ML-r²SCAN on a learned potential's paths predicts that V_Sr migration in Sr₅Ge₃ [P6₃/mcm] (path: the easiest) has a migration barrier of 0.5 eV.
ML-r²SCAN+rVV10 predicts that Ca2PtInGaGe3 [P-3m1] has an estimated band-gap energy of 0.0 eV.